- amorphous SiO2/HfO2 with an oxide layer of 75% Pb and 25% Tc: ML-r2SCAN (remark: a learned potential made the glass; this method failed a lab check; the HfO2 is largely crystalline) Vth change -0.723 V
- stack with a mixed oxide of dysprosium (50%) and polonium (50%) between amorphous SiO2 and amorphous HfO2: ML-r2SCAN (remark: a learned potential made the glass; this method failed a lab check; the HfO2 is largely crystalline) Vth change -0.721 V
- stack with a mixed oxide of silver (75%) and strontium (25%) between amorphous SiO2 and amorphous HfO2: ML-r2SCAN (remark: a learned potential made the glass; this method failed a lab check; the HfO2 is largely crystalline) Vth change -1.058 V
- stack with a mixed oxide of lutetium (50%) and thorium (50%) between amorphous SiO2 and amorphous HfO2: ML-r2SCAN (remark: a learned potential made the glass; this method failed a lab check; the HfO2 is largely crystalline) Vth change -0.285 V